A fitted model's guesses for real and hypothetical materials (not first-principles results).

With ML-r²SCAN, we obtain for orthorhombic Mg3ScN3 in Pmma, No. 51 an electron effective mass of 0.44 m_e.
With ML-r2SCAN+U, we obtain for orthorhombic Co4SbAs3O16 in Pna21, No. 33 an electron effective mass of 10.1 m_e.
With ML-r2SCAN+rVV10, we obtain for monoclinic NaGaBr3 in P21/m, No. 11 an electron effective mass of 1.29 m_e.
Calculations on hexagonal Li3Ce2Si3Ag3S15 in P63/m, No. 176 with ML-r2SCAN+rVV10 yield an electron effective mass of 14.5 m_e.
With ML-r2SCAN+U, we obtain for tetragonal Fr2NiF4 in I4/mmm, No. 139 an electron effective mass of 5.0 m_e.
Calculations on rhombohedral Cd4SrO5 in R3m, No. 160 with ML-r²SCAN yield an electron effective mass of 0.171 m_e.
With ML-r²SCAN, we obtain for Ba6Sr4Sm5Mg5N15 in C2 an electron effective mass of 0.78 m_e.
With ML-r2SCAN+U, we obtain for Zn2TeO3 in C2/c an electron effective mass of 0.79 m_e.
Calculations on rhombohedral Rb4Hf5O12 in R-3, No. 148 with ML-r2SCAN+rVV10 yield an electron effective mass of 1.00 m_e.
Calculations on triclinic C17H14Se6N in P-1, No. 2 with ML-r2SCAN+rVV10 yield an electron effective mass of 3.2 m_e.
With ML-r2SCAN+U, we obtain for orthorhombic Ca3CoMnO6 in Pmmn, No. 59 an electron effective mass of 3.4 m_e.
Calculations on monoclinic Al7O2F17 in C2, No. 5 with ML-r²SCAN yield an electron effective mass of 0.59 m_e.
With ML-r2SCAN+rVV10, we obtain for triclinic C20H14MnO10 in P-1, No. 2 an electron effective mass of 5.9 m_e.
Calculations on orthorhombic KZnH3 in Pnma, No. 62 with ML-r²SCAN yield an electron effective mass of 0.65 m_e.
With ML-r²SCAN, we obtain for Np3SnS6 in R-3 an electron effective mass of 9.1 m_e.
Calculations on trigonal Ta7In8SnF47 in P-3, No. 147 with ML-r²SCAN yield an electron effective mass of 11.7 m_e.
Calculations on trigonal YScNi2Bi2 in P3, No. 143 (carriers: electrons) with ML-HSE06 with spin-orbit coupling where it matters, over all directions yield an electron effective mass of 0.70 m_e.
With ML-r²SCAN, we obtain for ZnCuF4 in I-4 an electron effective mass of 22.0 m_e.
Calculations on tetragonal Na2HgSiSe4 in I-4, No. 82 with ML-r2SCAN+rVV10 yield an electron effective mass of 0.262 m_e.
With ML-r2SCAN+rVV10, we obtain for orthorhombic Ba12PtSi3S20 in Aea2, No. 41 an electron effective mass of 4.9 m_e.
Calculations on Fr2KMo3F12 in R-3m with ML-r2SCAN+U yield an electron effective mass of 0.86 m_e.
Calculations on orthorhombic InZn3P3 in Pnma, No. 62 with ML-r²SCAN yield an electron effective mass of 0.245 m_e.
With ML-r2SCAN+rVV10, we obtain for In2Te5 in Cmc21 an electron effective mass of 0.31 m_e.
With ML-r2SCAN+rVV10, we obtain for orthorhombic CaBi2Te4 in Cmcm, No. 63 an electron effective mass of 0.227 m_e.